Provenance: each value below was estimated by a machine-learned model emulating the named method, and none was calculated or measured. Some random noise has been added.

The trapping energy (energy released when the neutral cluster binds one more neutral interstitial) for an interstitial Cr atom bound to a vacancy whose nearest neighbours include two In in silicon, according to estimated HSE06, is about 1.8 eV.
Result for the CuAu(101)/NaF(001) (rock salt structure) junction incorporating S at an areal density of 6.4 nm^-2 (remark: not checked against measurements), estimated r2SCAN level, relaxed separation work (lower of the values for leaving the impurity on the film or on the substrate): about 0.1 J/m².
Next is the Ca/Si(001) heterointerface hosting the N_Si substitutional defect (remark: an idealized interface), where estimated r2SCAN puts the interface segregation energy at -3.2 eV.
For the pair binding strength (energy by which the neutral pair lies below its separate neutral constituents) of one Ag atom in place of a host Si atom immediately neighbouring substitutional Ta on the Si site in SiGe, ordered as zinc blende (the real alloy is random), estimated HSE06 yields 1.1 eV.
If you need the segregation energy per dopant atom for an interstitial Co atom at the plane of contact between WNi4 and Ge(111) (remark: an idealized interface), estimated r2SCAN gives about -1.50 eV.
The table lists the estimated HSE06 neutral-pair binding energy for the Ta interstitial directly beside Mn on a host lattice site in Ge (Fd-3m) as 2.7 eV.
We consider a single Ru atom replacing Ge directly beside Y on the Si sublattice in SiGe, for which the estimated HSE06 defect-pair binding energy (all species neutral, positive for attraction) is about 1.8 eV.
System: the nearest-neighbour pair of Si on the Zn sublattice and the Ru interstitial in ZnS (F-43m) (remark: all defects neutral); functional: estimated HSE06; binding energy: about 1.8 eV.
System: a complex of an interstitial Zr atom and Ag at an interstitial site at nearest-neighbour separation in quartz-type GeO2; functional: estimated HSE06; pair dissociation energy (energy needed to split the neutral pair into isolated neutral defects): 0.7 eV.
